Approximate values from a learned model:

[ML-hybrid DFT (HSE06)] Sn2ClF3 in C2221, #20: optical polarizability = 13.6 Å³ per formula unit